According to ML-r²SCAN with HSE06 band edges, a Zr₂Ag contact to O-terminated diamond(111) (remark: this method failed a lab check) has an n-type Schottky barrier of 3.8 eV.
According to ML-DFT-r2SCAN, Cd₂Ge₂As₃P (C2, #5) has a K0 of 64 GPa.